trigonal Se(10-10) covered by cubic LaTe(100) / ML-r2SCAN+rVV10 (remark: this method failed a lab check) / ideal work of separation (W_sep) 1.8 J m⁻²
monoclinic Bi2Se3O10(110) covered by rhombohedral Al2O3(0001) / ML-r2SCAN+rVV10 (remark: this method failed a lab check) / ideal work of separation (W_sep) 0.9 J m⁻²
Fm-3m Rh2P(100) on P63/mmc MoTe2(0001) / ML-r2SCAN+rVV10 (remark: this method failed a lab check) / ideal work of separation (W_sep) 1.8 J m⁻²
cubic MgTe2(100) covered by cubic Dy2O3(110) / ML-r2SCAN+rVV10 (remark: this method failed a lab check) / ideal work of separation (W_sep) 0.7 J m⁻²
zinc-blende AlSb(110) covered by rhombohedral RbIO3(11-20) / ML-r2SCAN+rVV10 (remark: this method failed a lab check) / ideal work of separation (W_sep) 0.8 J m⁻²
hexagonal AlN(11-20) covered by hexagonal Ti2GaC(10-10), coincidence cell 2 / ML-r2SCAN+rVV10 (remark: this method failed a lab check) / ideal work of separation (W_sep) 1.6 J m⁻²
R3m MoS2(0001) on Fddd TiSi2(010) / ML-r2SCAN+rVV10 (remark: this method failed a lab check) / ideal work of separation (W_sep) 0.6 J m⁻²
cubic Si(111) covered by orthorhombic Rb2ZnCl4(001), coincidence cell 2 / ML-r2SCAN+rVV10 (remark: this method failed a lab check) / ideal work of separation (W_sep) 0.6 J m⁻²